Surrogate-model predictions

compound & method & remark & result \\
\hline
orthorhombic LaAsTe (101) on top of orthorhombic BiF$_{3}$ (010) & ML-predicted r2SCAN+rVV10 & - & separation work 0.8 J m⁻² \\
tetragonal Ta$_{2}$Si (112) on top of hexagonal Mg (10$\bar{1}$1) & ML-predicted r2SCAN+rVV10 & - & separation work 2.4 J m⁻² \\
antifluorite Ir$_{2}$P (110) on top of cubic K$_{2}$Se (110) & ML-predicted r2SCAN+rVV10 & this method failed a lab check: work of separation & separation work 1 J m⁻² \\
cubic ZrRu (110) on top of tetragonal AlGaAs$_{2}$ (100) [zincblende (110)] & ML-predicted r2SCAN+rVV10 & this method failed a lab check: work of separation & separation work 2.7 J m⁻² \\
cubic YPt$_{3}$ (100) on top of cubic PdCu$_{3}$ (100) & ML-predicted r2SCAN+rVV10 & - & separation work 4 J m⁻² \\
MAX-phase Ti$_{2}$GaN (0001) on top of orthorhombic PbCl$_{2}$ (001) & ML-predicted r2SCAN+rVV10 & this method failed a lab check: work of separation & separation work 2 J m⁻² \\
RuAl(110) on Ta2B(101) (CuAl2 structure) & ML-predicted r2SCAN+rVV10 & this method has passed no lab check, and failed one on pairs that react & ideal work of separation (W$_{sep}$) 4.4 J m⁻² \\
tetragonal NbPd$_{3}$ (001) on top of tetragonal TiAlN$_{2}$ (001) [rock salt (100)] & ML-predicted r2SCAN+rVV10 & - & separation work 3 J m⁻² \\
rhombohedral Ga$_{2}$O$_{3}$ (01$\bar{1}$2) on top of tetragonal ZrO$_{2}$ (001) & ML-predicted r2SCAN+rVV10 & - & separation work 2.4 J m⁻² \\
hexagonal AlB$_{2}$ (0001) on top of D03 LaMg$_{3}$ (111) & ML-predicted r2SCAN+rVV10 & - & separation work 3.3 J m⁻² \\
Rh (111) coating on Sr-terminated SrZrO$_{3}$ (010) & ML-predicted r2SCAN+rVV10 & this method failed a lab check: a work of adhesion's change between two substrates & ideal work of separation (W$_{sep}$) 1.2 J m⁻² \\
tetragonal Sn (101) on top of cubic LuPd (110) & ML-predicted r2SCAN+rVV10 & - & separation work 2.1 J m⁻² \\
Pm-3m TiRe(110) on Fm-3m ZrB12(110) & ML-predicted r2SCAN+rVV10 & - & separation work 5.7 J m⁻² \\
Ca (001) coating on VB (111) & ML-predicted r2SCAN+rVV10 & this method has passed no lab check, and failed one on pairs that react & ideal work of separation (W$_{sep}$) 2.2 J m⁻² \\
cubic TiN (100) on top of tetragonal XeF$_{2}$ (101) & ML-predicted r2SCAN+rVV10 & this method failed a lab check: work of separation & separation work 3.4 J m⁻² \\
β-W (111) on top of tetragonal FeNi (100) & ML-predicted r2SCAN+rVV10 & - & separation work 5.7 J m⁻² \\